Machine-learning estimates, not calculations

crystal  symmetry  case  theory  result
4H-SiC  -  interstitial Fe atom, q = +1  surrogate r2SCAN  diffusion barrier 2.2 eV
ZnSe  F-43m  interstitial Mn atom, q = +2, zinc-blende  surrogate r2SCAN  migration barrier 0.61 eV
anatase TiO2  -  Fe_Ti–V_Ti pair [0]  ML-HSE06  activation energy for migration 2.36 eV
zinc-blende aluminum arsenide  -  interstitial vanadium diffusion, +2 charge state  ML-estimated HSE06 hybrid DFT  migration barrier 1.71 eV
Si  Fd-3m  Nb migration by the vacancy mechanism, diamond-cubic, on Si's site, paired with a vacancy of Si, charge -2  surrogate r2SCAN  migration energy 1.94 eV
Y3Al5O12  Ia-3d  interstitial Ta diffusion, garnet, charge +3  ML-predicted HSE06  hopping barrier for long-range diffusion 1.52 eV
cubic BN  -  Ru in interstitial configuration in charge state +1  surrogate r2SCAN  rate-limiting migration barrier 1.85 eV
GaSb  F-43m  Be on interstitial sites, q = +2, zinc-blende  ML-r2SCAN  rate-limiting migration barrier 0.48 eV
wurtzite ZnO  -  N atom at an interstitial site in the +3 charge state  surrogate r2SCAN  hopping barrier for long-range diffusion 1.41 eV
wurtzite AlN  -  Cl on the N site paired with a N vacancy with charge +3  surrogate HSE06  migration barrier 4.72 eV
ZnTe  F-43m  Sr migration by the vacancy mechanism, zinc-blende, on Zn's site, paired with a vacancy of Zn, charge -2  ML-r2SCAN  activation energy for migration 1.67 eV
Al2O3  R-3c  0 state of As interstitial, corundum  ML-estimated r2SCAN  migration enthalpy 1.58 eV
GaN  P63mc  0 state of Fe on interstitial sites, wurtzite  ML-predicted r2SCAN  migration barrier 0.92 eV
ZrN  Fm-3m  vacancy-assisted B on N sites (with V_N), rock-salt  surrogate r2SCAN  rate-limiting migration barrier 3.62 eV
zircon-type ZrSiO4  -  vanadium interstitial migration, 3+ charge state  ML-r2SCAN  migration barrier 0.81 eV
CaF2  -  N_F-V_F pair [+1], fluorite-type  ML-HSE06  migration barrier 1.3 eV